Learned estimates of DFT results for materials that may not exist (not calculations)

ML-r2SCAN+rVV10 run on Tl2Pb(ZrO4)2 (space group R-3m), (11-20) surface, from the bulk band edges finished: ionisation energy = 5.87 eV
ML-r2SCAN+rVV10 run on non-crystalline Fe39H18Si43 (ρ = 2.672 g/cm³) (remark: a learned potential made the glass) finished: Young's modulus of elasticity = 206 GPa
ML-HSE run on rhombohedral BBr2KO3Zn2 (space group R32, rhombohedral) finished: optical permittivity ε_opt = 2.45
ML-r2SCAN+rVV10 run on tetragonal AgAu3Sb4Sr2 (space group P41, tetragonal) finished: ΔH_f = -0.55 eV/atom
ML-RPBE run on HfIr3 (space group P63/mmc), (0001) surface finished: E_ads of CO (RPBE) = -2.07 eV
ML-r2SCAN and HSE06 run on triclinic CuF6Ti (space group P-1, triclinic) finished: total (electronic + ionic) dielectric constant = 8.3
ML-HSE run on orthorhombic CoNi3P2 (space group Ibam, orthorhombic) finished: estimated band-gap energy = 0.00 eV
ML-r2SCAN+rVV10 run on Pm-3m SrTiO3(110) on Pm-3m SrTiO3(100) (remark: this method failed a lab check) finished: interface separation energy = 1.76 J m⁻²